Rb3TlBiRu3O12 in P21/c, No. 14
functional: ML-HSEsol
predicted band gap: 1.81 eV

Fr2PdF4 in P4/mmm, No. 123
functional: ML-DFT-HSE06
predicted band gap: 4.07 eV

HgIrF6 in Amm2, No. 38
functional: ML-DFT-HSE06
predicted band gap: 2.09 eV

GaCuBr3Cl5 in C2/c, No. 15
functional: ML-DFT-HSE06
predicted band gap: 1.51 eV

Na2YGaCl6 in R3
functional: ML-DFT-HSE06
predicted band gap: 4.82 eV

RbLiNb2O6 in Pm, No. 6
functional: ML-HSEsol
predicted band gap: 3.85 eV

Al4Cr6Si2Ge3 in Pmmn, No. 59
functional: ML-DFT-HSE06
predicted band gap: 0.00 eV

Sr2Zr7Cr7As7P in I4/m
functional: ML-DFT-HSE06
predicted band gap: 0.00 eV

La4O4TeSe in P-3m1, No. 164
functional: ML-evGW0
predicted band gap: 2.78 eV

HfTa2O7 in Pna21
functional: an ML model of an optimally tuned hybrid with spin-orbit coupling
predicted band gap: 5.10 eV

C8H22CeF3O3 in P-1, No. 2
functional: ML-DFT-HSE06
predicted band gap: 4.56 eV

Na3Tl3VF8 in R-3m
functional: ML-DFT-HSE06
predicted band gap: 1.93 eV

LuAlH4Cl2O4 in P2/c, No. 13
functional: ML-DFT-HSE06
predicted band gap: 6.77 eV

Sr2LiZnSe2F18 in C2/c, No. 15
functional: ML-DFT-HSE06
predicted band gap: 1.11 eV

SrS2 in Immm, No. 71
functional: ML-DFT-HSE06
predicted band gap: 2.13 eV

YSiNbO6 in P21/c, No. 14
functional: ML-DFT-HSE06
predicted band gap: 5.23 eV

Rb2WS4 in Pnma
functional: ML-DFT-HSE06
predicted band gap: 2.77 eV

RbCsO in C2/m
functional: ML-DFT-HSE06
predicted band gap: 2.44 eV

ThPa3AsV4Si3O28 in P1, No. 1
functional: ML-DFT-HSE06
predicted band gap: 4.32 eV

Ag3TaTe4 in P-43m, No. 215
functional: ML-HSE06 with spin-orbit coupling
predicted band gap: 1.79 eV

Sn8Fe3Cl24 in P2
functional: ML-DFT-HSE06
predicted band gap: 2.42 eV

Cs6SrCl8 in R-3, No. 148
functional: ML-DFT-HSE06
predicted band gap: 6.22 eV

BeZn3SeS3 in I-42m, No. 121
functional: ML-HSE06+D3
predicted band gap: 3.70 eV

BaZnSnS4 in Ama2, No. 40
functional: ML-DFT-HSE06
predicted band gap: 3.40 eV

Cd2AlAsS2 in Imm2
functional: ML-DFT-HSE06
predicted band gap: 1.92 eV

CuGaGeSiP4 in I-4, No. 82
functional: ML-DFT-HSE06
predicted band gap: 1.38 eV

MgNi2TeO6 in Pnnm
functional: ML-DFT-HSE06
predicted band gap: 3.70 eV

Na4Tb2HgGeTeSe7 in Cm, No. 8
functional: ML-GW (G₀W₀@HSE06)
remark: 4f levels left out
predicted band gap: 2.33 eV

Ti3Mn2Pt3S3F24 in P-1
functional: ML-DFT-HSE06
predicted band gap: 1.95 eV

MnV11AgP6O39 in F-43m, No. 216
functional: ML-DFT-HSE06
predicted band gap: 1.22 eV

B11C3N10 in P-6m2, No. 187
functional: ML-DFT-HSE06
predicted band gap: 1.44 eV

HfSc5Co2As4Pd7 in P21/m, No. 11
functional: ML-DFT-HSE06
predicted band gap: 0.00 eV